ML-r2SCAN+rVV10 gives MoSe$_{2}$ monolayer contacted by Pt$_{3}$Sn(111) an unrelaxed work of separation W$_{sep}$ of 0.92 J/m2.
ML-r²SCAN gives Y$_{8}$Se$_{3}$S$_{3}$N$_{4}$ (P$\bar{1}$, No. 2) a static relative permittivity of 15.9.
an ML model of the study of a defect (r2SCAN, against HSE06's band edges) gives a niobium-on-zirconium substitution in orthorhombic zirconium(IV) nitride (remark: further charges may be stable) an energy of formation of the defect with the Fermi energy at the gap centre, in the growth limit that favours it of 0.13 eV.
ML-r2SCAN+rVV10 with HSE06 band edges predicts that α-In$_{2}$Se$_{3}$ monolayer (octahedral In down) contacted by RuO$_{2}$(110) (remark: this method failed a lab check) has a Φ$_{Bn}$ of 0.10 eV.